Calculated results with some random noise added

approximate HSE06 gives substitutional N on the O site next to the W-on-Hf substitution in Hf0.5Zr0.5O2 in hafnia's polar orthorhombic form, with Hf and Zr in alternate (001) planes (remark: N_O–W_Hf(+5) may not be converged; a level of N_O–W_Hf may be missing) a binding energy for N_O(+3) + W_Hf(+2) → N_O–W_Hf(+5) of -0.97 eV.
approximate HSE06 gives a Si_In substitution paired with substitutional Zn on the In sublattice in zinc-blende InP an equilibrium binding energy at the conduction band's bottom of 0.54 eV.
approximate HSE06 gives a H_i interstitial beside Nb substituting for Hf in monoclinic HfO2 a binding energy for Nb_Hf(0) + H_i(+1) → Nb_Hf–H_i(+1) of 0.37 eV.
approximate HSE06 gives one Ti atom in place of a host Zr atom and a vacancy on the Zr sublattice side by side in monoclinic ZrO2 (remark: some electrons of Ti_Zr–v_Zr(-5) may be the host's own; Ti_Zr–v_Zr(-5) may not be converged; Ti_Zr–v_Zr can rearrange into a lower defect; v_Zr can rearrange into a lower defect) an energy released by the reaction Ti_Zr(-1) + v_Zr(-4) → Ti_Zr–v_Zr(-5) of -0.1 eV.
approximate HSE06 gives a single Si atom replacing La with a vacant La site as its nearest neighbour in hexagonal La2O3 in P-3m1 (remark: the host may rearrange around Si_La–v_La(+1); Si_La–v_La can rearrange into a lower defect; the host may rearrange around v_La(0)) a stabilization energy of the pair in Si_La(+1) + v_La(0) → Si_La–v_La(+1) of 0.61 eV.
approximate HSE06 gives the Sb_Sn-H_i pair in rutile SnO2 a neutral binding energy of -0.31 eV.
approximate HSE06 gives a complex of a Cl atom occupying an O site and F on the O site in wurtzite ZnO a binding energy at E_F = the conduction band's bottom of -0.22 eV.
approximate HSE06 predicts that the V_O defect next to a single Si vacancy in hafnon, HfSiO4 (remark: v_O–v_Si can rearrange into a lower defect; v_Si(-4) may not be converged; v_Si can rearrange into a lower defect) has a reaction energy gain for v_O(+1) + v_Si(-4) → v_O–v_Si(-3) of 3.39 eV.
approximate HSE06 gives Hf on Si's site next to Si on N's site in β-Si3N4 in P63/m a binding energy (positive if they attract) (Hf_Si(0) + Si_N(-1) → Hf_Si–Si_N(-1)) of 0.18 eV.
approximate HSE06 gives the Mg_Al substitutional defect next to substitutional C on the N site in wurtzite AlN in P63mc (remark: C_N–Mg_Al(+5) can rearrange into a lower defect; C_N–Mg_Al(+5) may not be converged; C_N(+5) may not be converged) a binding energy associated with C_N(+5) + Mg_Al(0) → C_N–Mg_Al(+5) of 3.48 eV.
approximate HSE06 predicts that Y on Sn's site next to a vacancy of O in litharge-type SnO (remark: Y_Sn–v_O(+3) has rearranged away from the named sites) has a complex binding energy, Y_Sn(+1) + v_O(+2) → Y_Sn–v_O(+3) of -0.17 eV.
approximate HSE06 hybrid DFT predicts that a complex of an aluminum atom occupying a silicon lattice site and a vanadium atom occupying a silicon lattice site in 4H-SiC has a complex binding energy (neutral defects, positive if bound) of 0.99 eV.
approximate HSE06 predicts that a complex of O replacing a N atom and a N atom at an interstitial site in wurtzite GaN has a binding energy (positive if they attract) (Fermi level at mid-gap) of 0.29 eV.
approximate HSE06 predicts that aluminum replacing a germanium atom next to nitrogen on the germanium site in germanium has a binding energy (positive if they attract) (Fermi level at mid-gap) of 0.81 eV.
approximate HSE06 predicts that one Mg atom in place of a host B atom immediately neighbouring a single N vacancy in h-BN in P63/mmc has a binding energy (positive if they attract) (Mg_B(-1) + v_N(+1) → Mg_B–v_N(0)) of 4.49 eV.
approximate HSE06 predicts that the first-neighbour pair formed by the Sn-on-Si substitution and the F_i defect in alpha-quartz SiO2 in P3221 (remark: Sn_Si–F_i(+1) can rearrange into a lower defect; Sn_Si–F_i can rearrange into a lower defect; the host may rearrange around Sn_Si–F_i(+1); F_i(+1) can rearrange into a lower defect; F_i can rearrange into a lower defect) has a binding energy (positive if they attract) (Fermi level at the valence band's top) of 0.56 eV.
approximate HSE06 gives the nearest-neighbour configuration of an interstitial H atom and substitutional N on the Si site in Si-I a binding energy (positive if they attract) (Fermi level at the conduction band's bottom) of 1.33 eV.
approximate HSE06 gives a complex of O on the C site and S replacing a C atom in diamond a binding energy (positive if they attract) (O_C(0) + S_C(+2) → O_C–S_C(+2)) of 2.64 eV.
approximate HSE06 gives a nearest-neighbor pair of O substituting for Se and an O atom occupying a Se site in 2H-WSe2 in P63/mmc a binding energy of the complex formed via O_Se(0) + O_Se(0) → O_Se–O_Se(0) of 0.48 eV.